Machine-learning estimates, not calculations

Fm-3m Ag(100) on Fm-3m K2Te(111) / ML-estimated r²SCAN+rVV10 (remark: this method failed a lab check: work of separation) / work of separation W_sep: 0.38 J m-2